Machine-learning estimates, not calculations

We ran surrogate r2SCAN+rVV10 on a film of TiAl3(101) on Zr(10-11) and found that its ideal work of separation (W_sep) is 3.38 J/m². When a film of V3B2(201) on cubic GeTe(110) is calculated with surrogate r2SCAN+rVV10 (remark: this method failed a lab check: work of separation), the ideal work of separation (W_sep) is 2.42 J/m². When the HfSiO4(101)–RuAl(110) interface is calculated with surrogate r2SCAN+rVV10 (remark: this method failed a lab check: a work of adhesion's change between two substrates), the separation work is 1.36 J/m². When a film of ZnGa2O4(100) on cubic C(100) is calculated with surrogate r2SCAN+rVV10, the ideal work of separation (W_sep) is 3.8 J/m².